Estimates, from a fitted model

Columns: ML-estimated enthalpy of formation from the elements [eV per atom]; ML-estimated highest optical phonon frequency [cm^-1]; ML-estimated θ_D [K]; ML-estimated melting point T_m [K]
La0.95Ce0.05Br1.61I1.39: -2.11 172 157 1043
Yb2H6S3O12: -1.83 2450 369 905
ZnGa2Co4Si2Se6: -0.51 481 292 1214
PrClSe: -2.41 234 256 1558
Cs2LiPrCl6: -2.50 268 190 985
Pd3Se2: -0.30 225 239 1153
SbS: -0.27 302 202 866
BaAs: -1.21 205 198 1488
K2SnF6: -2.98 576 257 979
Ho2BeO4: -3.66 912 423 2274
Ca7Ge2O3: -1.92 401 441 1866
Tl2Ti2SeS4: -1.09 410 201 1171
SiAgO2: -2.07 1078 341 1165
Nb2SeBr8: -0.96 318 140 620
Ga2Co: -0.26 286 411 1082
ordered Sr0.5Ca0.5H2: -0.62 1181 432 1199
DyH3: -0.63 1501 428 1400
Sr2Re3Ge9: -0.24 269 275 1363
Nd6EuTa2FeO17: -3.45 775 394 2185
Ta4V3: -0.04 279 263 2343
Ni2Ge3O8: -1.77 818 562 1768
Ir3Ge4: -0.32 285 243 1523
Rb2NaNdCl6: -2.43 267 192 1017
In2Bi3IS7: -0.50 302 189 1082